Surrogate-model predictions for real and hypothetical materials (not first-principles results):

[ML-r²SCAN] Ca-La-Ag compound Ca2La3Ag2 (C2/m): ε2^inter(2 eV) = 13.7
[ML-r²SCAN] Sr7H12Br2 (P-6): AU = 0.060